{"formula": "CaRhO₂Cl", "sg": "C2/m", "xc": "ML-r2SCAN+U and HSE06", "ion-clamped dielectric constant": 4.2}
{"formula": "Pb₂TeO₅", "sg": "C2/c", "xc": "ML-HSE06", "ion-clamped dielectric constant": 4.9}
{"formula": "C₁₁H₁₃NO", "sg": "P2₁", "xc": "ML-r²SCAN", "ion-clamped dielectric constant": 2.8}
{"formula": "Sr₄Ge₃Pb₉C₁₆O₄₈", "sg": "R32", "xc": "ML-HSE06", "ion-clamped dielectric constant": 3.2}
{"formula": "CsDyMgTe₃ (cesium dysprosium magnesium telluride)", "sg": "Cmcm", "xc": "ML-r2SCAN and r2SCAN+rVV10", "ion-clamped dielectric constant": 5.5}
{"formula": "Li4Al3Si3O12Cl", "sg": "P-43n", "xc": "ML-r²SCAN", "ion-clamped dielectric constant": 2.3}
{"formula": "Ag₃Mg₂F₇ (silver magnesium fluoride)", "sg": "I4/mmm", "xc": "ML-r²SCAN", "ε_elec from r2SCAN": 2.7}
{"formula": "Na₂HfSiO₅", "sg": "P4/nmm", "xc": "ML-r²SCAN", "ε_elec from r2SCAN": 2.9}
{"formula": "InAsSe₃S", "sg": "P1", "xc": "ML-r2SCAN and r2SCAN+rVV10", "ion-clamped dielectric constant": 6.8}
{"formula": "PuI₂Br", "sg": "P1", "xc": "ML-HSE06", "ion-clamped dielectric constant": 4.2}
{"formula": "Ag₂CdGeSe₂Te₂", "sg": "C2", "xc": "ML-HSE06", "ion-clamped dielectric constant": 9}
{"formula": "HgZn₄Te₅ (mercury zinc telluride)", "sg": "I-4", "xc": "ML-HSEsol", "ion-clamped dielectric constant": 8.0}
{"formula": "Cs₂Ra₆HfP₆S₂₂", "sg": "P2₁", "xc": "ML-r2SCAN and r2SCAN+rVV10", "ion-clamped dielectric constant": 4.5}
{"formula": "LiSbO₂", "sg": "P2₁/c", "xc": "ML-HSE06", "ion-clamped dielectric constant": 3.8}
{"formula": "magnesium cobaltite (MgCo₂O₄)", "sg": "Pnma", "xc": "ML-r2SCAN+U and HSE06", "ion-clamped dielectric constant": 5.6}
{"formula": "Sm2O2Te", "sg": "I4/mmm", "xc": "ML-HSE06", "ion-clamped dielectric constant": 6.1}